Predictions of a model fitted to DFT (not simulated directly).

When ScGaGe (Cmcm) is calculated with ML-r2SCAN, the lowest free-carrier plasma energy is 4.5 eV.
We ran ML-r2SCAN on monoclinic Er2Cu3Si2 (C2/m) and found that its real part of the dielectric function at 633 nm is 2.
When molybdenum(110) bonded to calcium hexaboride-type yttrium hexaboride (111) is calculated with ML-r²SCAN+rVV10 (remark: this method failed a lab check), the Young contact angle θ_Y is 90 degrees.
We ran ML-r²SCAN+rVV10 on monoclinic C18H10N4(010) (C2/c) (from the bulk band edges) and found that its electron affinity χ is 3.4 eV.